Neural-network predictions for known or invented materials

We ran ML-r²SCAN+rVV10 on H₆N₆S₆ in P2₁/c, no. 14 and found that its hole mass is 2.7 m_e.
When CsKSe2 in Pmmn is calculated with ML-r²SCAN+rVV10, the hole mass is 1.8 m_e.
When Al₂B₂CoNa₃O₉ in P2/c, no. 13 is calculated with ML-r²SCAN+U, the hole mass is 8 m_e.
When CdF₈Hg₂Sr in I-4m2, no. 119 is calculated with ML-DFT-r2SCAN, the hole mass is 5 m_e.